ML-r2SCAN meta-GGA predicts that AgLaSb2 (space group P4/nmm) has a plasma energy of 4.34 eV.